Estimates, from a fitted model

Columns: ML-estimated energy gap [eV]; ML-estimated modulus of rigidity [GPa]; ML-estimated high-frequency permittivity
HoBr<sub>2</sub>: 1.42, 12, 5.3
Rb<sub>2</sub>Sr<sub>2</sub>CBr<sub>10</sub>: 4.71, 6.2, 2.9
Rb<sub>2</sub>TeBr<sub>3</sub>Cl<sub>3</sub>: 2.15, 7.5, 4.0
Sr0.9Ca0.1Al4O7: 6.27, 52, 2.7
BaV<sub>2</sub>Cu<sub>0.2</sub>Cd<sub>0.8</sub>O<sub>7</sub>: 2.20, 28, 3.8
LiTi<sub>2</sub>As<sub>3</sub>O<sub>12</sub>: 3.21, 48, 3.7
Rb<sub>2</sub>NaVS<sub>4</sub>: 2.18, 8.0, 4.0
Y<sub>3</sub>AlCuTe<sub>7</sub>: 1.01, 23, 9
Ba<sub>0.06</sub>Sr<sub>1.94</sub>YNbO<sub>6</sub>: 3.94, 74, 4.2
MoSe<sub>0.72</sub>Te<sub>1.28</sub> (#194): 1.16, 31, 15
CsPb2Br3.75Cl1.25 (I4/mcm): 3.81, 7.5, 4.2
Li<sub>2.91</sub>H<sub>0.09</sub>N (#194): 2.41, 34, 4.6
K<sub>3</sub>Ta<sub>2</sub>SbSe<sub>11</sub>: 1.55, 10, 6.2
Mg<sub>0.11</sub>Sn<sub>0.89</sub>Se: 0.86, 19, 17
Sm<sub>4</sub>S<sub>0.15</sub>Se<sub>2.85</sub>O<sub>4</sub>: 1.91, 39, 7.0
Li<sub>0.5</sub>Zn<sub>1.29</sub>Ge<sub>0.71</sub>Ga<sub>0.5</sub>N<sub>3</sub>: 2.76, 80, 5.0